Formula	Space group	Case	Theory	Remark	Result
Ac4SnCl10 (actinium tin chloride)	#166	-	ML-DFT-HSE06	-	electronic permittivity 3.9
Mn2Ni5Ge	I4/mmm	(114) surface	ML-RPBE	-	adsorption energy of Cl by RPBE -1.2 eV
ordered SrTe0.0625Se0.75S0.1875	#144	-	ML-DFT-HSE06	-	electronic permittivity 4.6
Sr5Tl3H	I4/mcm	-	ML-DFT-HSE06	-	estimated band gap 0.0 eV
DyHF10B2	#11	-	ML-DFT-r2SCAN	-	mean electron effective mass 2.2 electron masses
Zn (10-10)/ML PtTe2	-	-	ML-r2SCAN+rVV10	-	unrelaxed work of separation 0.5 J/m²
non-crystalline (PbO)0.51(TiO2)0.49	-	-	ML-r2SCAN+rVV10	a learned potential made the glass	Young's modulus 51 GPa
SrPdAu intermetallic	#74	-	ML-DFT-r2SCAN	-	formation energy -0.7 eV per atom
Ti5MoFe4 intermetallic	#123	-	ML-DFT-r2SCAN	-	plasma frequency 3.8 eV
KMg2Te2Pd2F4	#111	-	ML-DFT-r2SCAN	-	bulk modulus 52 GPa
CdNa2SiSe4 (301) surface	#127	-	ML-DFT-r2SCAN	-	surface energy 0.3 J/m²
non-crystalline Hf0.49Al0.29Si0.22O1.59N0.177	-	-	ML-r2SCAN+rVV10	a learned potential made the glass	Young's modulus 138 GPa
RbNbRuWO8	Pmmm	-	ML-DFT-r2SCAN	-	bulk modulus 143 GPa
non-crystalline (Ta2O5)0.626(HfO2)0.244(GeO2)0.13	-	-	ML-DFT-r2SCAN	a learned potential made the glass	static dielectric constant 17
Tm5Tl3 intermetallic	#193	-	ML-DFT-r2SCAN	-	shear modulus 32 GPa
ordered HgGeSb0.5As1.5	#5	-	ML-DFT-r2SCAN	-	shear modulus 26 GPa